Compound	Functional	Mass density (ρ) [g/cm³]
amorphous Ge15Te61Se24	an ML model of a learned potential	5.10
amorphous Sb11Ga13Se76	an ML model of a learned potential	4.66
amorphous Ge8Si9Sb9Se49S25	an ML model of a learned potential	3.54
amorphous Sb30Ge23Se47	an ML model of a learned potential	5.07
amorphous Si18Te44Se38	an ML model of a learned potential	4.32
amorphous Ta0.53Si0.34La0.13O2.008N0.128	an ML model of a learned potential	5.58
amorphous Si26Sb5Se27Te42	an ML model of a learned potential	4.08
amorphous Si39Ga20Te41	an ML model of a learned potential	4.48